Approximate values from a learned model

Compound & Space group & Method & Remark & Minimum lattice thermal conductivity [W/(m K)] \\
\hline
Y6RhAg5 & Cmmm & ML-DFT (r2SCAN) & probably metallic, and in good metals electrons carry most of the heat & 0.556 \\